Approximate values: calculated results with some random noise added.

For the electron injection barrier of the Si (001)/Hf2Pd interface (remark: this method failed its lab check), approximate r²SCAN with HSE06 band edges yields 0.4 eV.
For the 4H-SiC (000-1)/PdCu interface (remark: this method failed its lab check), the approximate r²SCAN with HSE06 band edges electron injection barrier is 1.77 eV.
We consider the ZnS (110)/WSi2 interface (remark: this method failed a lab check: a barrier's change between two contacts on one III–V crystal; this method failed a lab check: a barrier's change between two nitrides or other such compounds on Si or Ge), for which the approximate r²SCAN with HSE06 band edges electron injection barrier is 1.35 eV.
With approximate r²SCAN with HSE06 band edges, the electron injection barrier for the 4H-SiC (000-1)/Hf5Ge3 interface (remark: this method failed its lab check) is 1.36 eV.
What does approximate r²SCAN+rVV10 with HSE06 band edges give for the electron injection barrier of orthorhombic CuSe2 (010) deposited on cubic Ca2Nb2O7 (110) (remark: this method failed a lab check: a barrier's change between two metals on one substrate)? about 1.16 eV.
The electron injection barrier obtained with approximate r²SCAN+rVV10 with HSE06 band edges for Ir (111) deposited on rock salt-type LiCl (001) is about 4.7 eV.
According to approximate r²SCAN with hybrid band edges, the electron tunneling barrier for amorphous Al2Zn2O5 deposited on GaN (remark: a learned potential made the glass; this method failed a lab check: barrier for electrons) equals about 0.6 eV.
The approximate r²SCAN+rVV10 with HSE06 band edges number for the electron injection barrier of cubic PtSn2 (110) deposited on tetragonal Cu2CdGeTe4 (001) (remark: this method failed a lab check: a barrier's change between two metals on one substrate) is about 0.72 eV.
Q: What is the approximate r²SCAN+rVV10 with HSE06 band edges electron injection barrier for C2/m NbSb2(001) on R-3 CaPdF6(01-12) (remark: this method failed a lab check: a barrier's change between two metals on one substrate)? A: 1.59 eV.
